A fitted model's guesses for real and hypothetical materials (not first-principles results):

ML-r²SCAN+rVV10 predicts that orthorhombic Ba<sub>7</sub>Sr<sub>3</sub>Si<sub>14</sub>Bi<sub>14</sub>P<sub>2</sub> (Pmma) has an elastic constant C<sub>13</sub> of 25 GPa.